Compound; Symmetry; Theory; Elastic stiffness C44 [GPa]
BaBiNbO6; P-31c; ML-r2SCAN meta-GGA; 28.1
N2RhSc; P4/mmm; ML-r2SCAN meta-GGA; 96.8
Ti5Zr3; Cmcm; ML-r2SCAN meta-GGA; 36.4
LaCo2PdSn; P4/nmm; ML-r2SCAN meta-GGA; 32.6